Calculated results with some random noise added

Formula	Space group	Case	Method	Remark	Result
4H-silicon carbide	P6_3mc	germanium-on-silicon substitution adjacent to a titanium-on-silicon substitution	approximate HSE06	-	pairing energy (isolated defects minus complex) for p-type limit, EF = Ev 0.22 eV
wurtzite gallium nitride	P6_3mc	indium-on-gallium substitution adjacent to a nitrogen interstitial	approximate HSE06	In_Ga–N_i(-1) is lower with its parts further apart	pairing energy (isolated defects minus complex) for In(Ga)^{0} + N(i)^{1-} -> (In(Ga)–N(i))^{1-} -0.04 eV
hafnium oxide (HfO2)	Pca2_1	aluminum-on-hafnium substitution adjacent to a lanthanum-on-hafnium substitution	approximate HSE06	the host may rearrange around Al_Hf–La_Hf(0)	pairing energy (isolated defects minus complex) for neutral defects 1.84 eV
α-alumina	-	calcium-on-aluminum substitution adjacent to a zirconium-on-aluminum substitution	approximate HSE06	-	pairing energy (isolated defects minus complex) for Ca(Al)^{1-} + Zr(Al)^{1-} -> (Ca(Al)–Zr(Al))^{2-} -0.21 eV